Estimates, from a fitted model

Table. ML-estimated forbidden gap [eV].
Er0.03Dy1.97Mo3O12 3.44
Cu1.32Al0.9Se1.68 2.43
Li6Zr2RuO9 1.68
MnCd2O4 (P-421c) 1.59
Ag3SeF (Pm-3m) 0.93
Ga2HgS3.6Se0.4 2.63
Al3GaP4 2.45
ZnO0.26S0.74 3.05
ErOF 7.06
CaGd2O4 5.30
K3AlCl2O6 5.74
LiY3B4S3O8 4.19
CdFe2S4 0.87
Cs6FeAs3 0.55
Ba3TbInSe6 2.25
La0.79Ti1.21O2.28N0.66 1.30